| Formula | Symmetry | Case | Method | Remark | Result |
|---|---|---|---|---|---|
| Co on Ga2AsSb(001) | - | - | ML-r2SCAN meta-GGA | - | interfacial energy σ 1.72 J/m² |
| MgV4La4Nb4O24 | P1 | - | ML-r²SCAN+U | - | CBM effective mass 4.1 m_e |
| Ho5Mg4Pd | P4/mmm | (101) surface | ML-r2SCAN meta-GGA | - | surface formation energy 1.14 J/m² |
| W | - | Zn in dilute solid solution | ML-r2SCAN meta-GGA | - | solution energy relative to the elemental solute 1.23 eV |
| amorphous Ta48Al36Sr16 oxide | - | - | ML-r2SCAN meta-GGA | a learned potential made the glass | formation energy -3.10 eV per atom |
| amorphous SiO₂/HfO₂ with a mixed-oxide dipole layer (50% Cs, 50% Sm) | - | - | ML-r2SCAN meta-GGA | a learned potential made the glass; this method failed a lab check; the HfO2 is largely crystalline | threshold voltage shift -1.220 V |
| U2Ge2Sn | C2/c | (11-1) surface | ML-RPBE | - | energy of nitrogen adsorption with the revised Perdew–Burke–Ernzerhof (RPBE) functional -1.06 eV |
| CdSe | P6₃mc | nitrogen-for-selenium substitution (NSe), in the growth that favours it most | ML-r²SCAN+rVV10 with HSE06 band edges | further charges may be stable | defect formation energy at mid-gap 2.99 eV |
| (0 0 1) Hg₂GeO₄ surface | Fddd | - | ML-r2SCAN meta-GGA | - | valence band maximum below the vacuum level 7.07 eV |
| CaPd₃P | P4/nmm | - | ML-r2SCAN meta-GGA | - | predicted bandgap 0.00 eV |
| Sr₄Zr₃O₁₀ | I4/mmm | - | ML-r2SCAN meta-GGA | - | κ_L (avg., isotopically pure, 300 K, r2SCAN-BTE) 2.10 W m-1 K-1 |
| GaCl₂F | Immm | - | ML-HSE06 hybrid DFT | - | predicted bandgap 5.16 eV |
| MgAgO | P4/nmm | - | ML-HSE06 hybrid DFT | - | predicted bandgap 0.00 eV |
| BSe | C2/m | interstitial selenium diffusion, path: the easiest | ML-r²SCAN on a learned potential's paths | - | activation energy for migration 0.23 eV |
| GaSi₂SnRh₈ | Amm2 | - | ML-r²SCAN+rVV10 | - | bulk modulus 234 GPa |
| CaTi₂O₄ | Pbcm | Ca/Ti site exchange, charge: 0 | ML-r2SCAN meta-GGA | - | ΔE for site exchange of a nearby atom pair 2.65 eV |
| Nb₂Mo₃SO₁₇ | I4̄2m | - | ML-DD-RSH-CAM with spin-orbit coupling | - | predicted bandgap 4.40 eV |
| (1 0 0) La₆Si₂Te₃Se surface | C2/m | - | ML-r²SCAN+rVV10 | - | work function Φ 3.07 eV |
| ZnAl3 | Pm-3m | - | ML-r2SCAN meta-GGA | - | modulus of elasticity in shear 32.6 GPa |
| Na4BeZnGe2Te8 | I-4 | - | ML-HSE06 hybrid DFT | - | predicted bandgap 1.62 eV |
| Pt (111)/Mo-ended MoB₂ (0001) (rhombohedral MoB₂ type) stack | - | - | ML-r²SCAN+rVV10 | this method failed a lab check | reversible work per unit area to separate the interface into two free surfaces 5.57 J/m² |
| MgCu2-type ZrW₂ (110)/orthorhombic Y₃GaO₆ (110) contact | - | - | ML-r²SCAN+rVV10 with HSE06 band edges | this method failed a lab check | electron barrier height 1.39 eV |
| cubic CdS (100)/cubic SrZrO₃ (100) heterostructure | - | - | ML-r²SCAN+rVV10 with HSE06 band edges | - | VBM of the film relative to the substrate 0.45 eV |
| melt-quenched amorphous Y₀.₈₅Zr₀.₁₅O₀.₉₇₇N₀.₃₉₉ | - | - | ML-r²SCAN+rVV10 | a learned potential made the glass | formation energy -3.13 eV per atom |